Estimates, from a fitted model

For each compound: ML-estimated bandgap [eV]; ML-estimated Young modulus [GPa]; ML-estimated enthalpy of formation [eV/atom]; ML-estimated atomic volume [Å³ per atom]; ML-estimated Debye temperature [kelvin]
AlCd2CuSe4 1.79, 56, -0.73, 25, 218
Sr<sub>0.95</sub>Ba<sub>0.05</sub>Se (strontium barium selenide) 3.85, 70, -2.33, 31, 256
Sb<sub>2</sub>Te<sub>1.09</sub>Se<sub>1.91</sub> 0.38, 45.7, -0.24, 29, 183
Y<sub>0.4</sub>Bi<sub>1.6</sub>Se<sub>3</sub>Sb 0.49, 51, -0.55, 28, 179
In<sub>0.3</sub>Ga<sub>1.7</sub>HgSe<sub>4</sub> (indium gallium mercury selenide) (space group I-4) 1.87, 52, -0.61, 26, 201
H<sub>2</sub>C<sub>6</sub>ClF<sub>3</sub> 3.87, 10.4, -0.42, 12.5, 211
Ca<sub>3</sub>Ga<sub>2</sub>O<sub>5</sub>Cl<sub>2</sub> 4.73, 102, -2.79, 15.2, 401
Ge<sub>0.03</sub>Sn<sub>0.97</sub>Se<sub>2</sub> 1.18, 45.2, -0.41, 26, 180
TlHgSb3Se6 1.07, 33.4, -0.27, 28, 148
Sr0.22Ge0.78Se 1.38, 47.5, -0.67, 26, 220
KNa2Bi6O10Cl 2.87, 48.1, -1.43, 18.3, 211
MnSe0.7S0.3 2.92, 44.1, -0.87, 23, 225
ZnInGaTe<sub>4</sub> (zinc indium gallium telluride) (space group I-4) 1.56, 48.4, -0.47, 31, 196
Ga<sub>1.98</sub>Fe<sub>0.02</sub>O<sub>3</sub> (gallium iron oxide) 4.68, 223, -2.25, 10.4, 563
Ge<sub>0.05</sub>Pb<sub>0.95</sub>Se<sub>0.9</sub>S<sub>0.1</sub> 0.27, 65, -0.48, 28, 170
ZrBe<sub>2</sub>O<sub>4</sub> (zirconium beryllium oxide) 5.90, 271, -3.39, 9.4, 762
LiZn<sub>0.5</sub>Cd<sub>0.5</sub>Sb (lithium zinc cadmium antimonide) 0.84, 68, -0.43, 22, 265
BaAg<sub>1.7</sub>Li<sub>0.3</sub>GeSe<sub>4</sub> 1.70, 40.8, -0.88, 26, 180
WTa<sub>2</sub>Cl<sub>2</sub>O<sub>11</sub> 3.64, 68, -1.67, 15.6, 259
LiCrSe1.62S0.38 (space group I-42d) 1.08, 82, -1.03, 17.9, 306
Rb1.7K0.3As3 0.91, 24.0, -0.48, 34, 169
InCu<sub>2</sub>Hg<sub>2</sub>Se<sub>4</sub>S<sub>2</sub> 0.88, 52, -0.35, 23, 186
Sn<sub>4</sub>P<sub>4</sub>Ru 0.81, 117, -0.30, 21, 326
K<sub>0.16</sub>Na<sub>0.84</sub>AsSe<sub>2</sub> 1.90, 26.8, -0.61, 27, 180
Tl<sub>2</sub>SnI<sub>6</sub> (thallium tin iodide) 1.64, 18.9, -0.55, 40, 103
AgGaZr<sub>5</sub>Se<sub>12</sub> (silver gallium zirconium selenide) 0.89, 62, -1.31, 24, 222
Dy<sub>0.8</sub>Yb<sub>0.2</sub>BrO 3.30, 72, -3.23, 19.9, 234
ScCuP0.004Ca0.046O2 3.95, 129, -2.67, 12.9, 453
Ge<sub>0.09</sub>TePb<sub>0.91</sub> 0.30, 60, -0.34, 33, 170
YbVS<sub>4</sub> (ytterbium vanadium sulfide) 1.17, 57, -1.35, 21, 254
BaDyCuSe<sub>3</sub> (barium dysprosium copper selenide) 1.96, 68, -1.79, 26, 221
CuMo0.47O4Te0.53 2.31, 122, -1.28, 11.9, 386